ML estimates for known or invented materials (not simulated directly):

Crystal  Space group  Case  Method  Result
Ta4AuAlC2  I-43m  -  ML-DFT-r2SCAN  plasma frequency 2.55 eV
(011) Zn3Si3Te12Au8S surface  P-1  from the bulk band edges  ML-r²SCAN+rVV10  valence band maximum below the vacuum level 5.27 eV